Estimated by a model fitted to DFT

Task: estimate the ML-estimated HSE06 hybrid DFT result for a Lu-for-Hf substitution paired with the Li interstitial in ferroelectric orthorhombic hafnium oxide.
Answer: binding energy for Fermi level at the conduction band minimum (isolated defects minus complex) 0.08 eV